Estimates, from a fitted model

Columns: ML-estimated thermal conductivity [W/m·K]; ML-estimated polycrystalline bulk modulus [GPa]; ML-estimated melting point [K]; ML-estimated Debye temperature [K]
CoKSb, 4.4 25.1 1011 185
Li0.7Rh0.2Co0.8O2, 5.1 127 1430 486
HoAsS, 4.1 97 1916 324
monoclinic InSm2S4F (space group P21/c), 1.3 77 1591 288
Cd0.79Sr0.21F2, 1.5 90 1295 321
Cu0.75Ag0.14Rb0.06InTe2, 1.5 36.0 999 180
MgAs, 2.3 54 1315 323
AgErSeO (space group P4/nmm), 1.6 84 1664 246
Sr3Al2Ti3O12, 3.2 159 1951 610
Cu0.646Li0.034Ag0.3InTe2, 1.5 39.8 991 181
In3Y2H6Cl5O8, 2.2 47.8 983 295
Ga2SrGeSe6, 0.70 38.7 1126 220
CePr5ClO11, 2.3 123 2071 376
Ba3Dy4Sn2Ge4O21, 1.7 106 1855 381
K2Y2MgSb2Se8, 0.74 33.0 1182 203
NaYP2O7, 2.0 63 1427 458
Fe2Ge2O7, 8 122 1509 502
Na3YBi2 (space group P-3m1), 1.5 32.3 1101 205
Yb2Ge2Se7, 1.0 41.5 1223 190
ZnAl2GeSe6, 1.5 42.2 1230 256
Sr4DyAl3O10, 1.5 105 2022 455
monoclinic SnNa3P7 (space group P21/m), 1.7 30.4 864 306
CrAs0.03Sb1.97, 4.0 79 1123 288
MgFPbSbS3, 0.8 34.6 996 223
HgCdSCl, 0.78 31.7 805 145
KZn0.9Fe0.1F3, 3.4 77 1114 426
HfV2H6O10 (space group P21), 1.9 34.9 818 358
MgIn4Te7, 1.0 26.9 1019 164
NaCaF3, 3.7 57 1274 465
AsMnSe3, 3.4 32.6 912 195
Zn2Si, 9 77 991 413
Na3CI3O11, 0.8 31.9 708 264